Properties predicted by machine learning.

With ML-HSE06 hybrid DFT, we obtain for MgAs<sub>2</sub>S<sub>4</sub> (C2/m) an electronic permittivity of 7.53.

With ML-r2SCAN meta-GGA, we obtain for 6H-SiC (000-1) covered by ScAl<sub>3</sub> an interface energy of 1.61 J/m².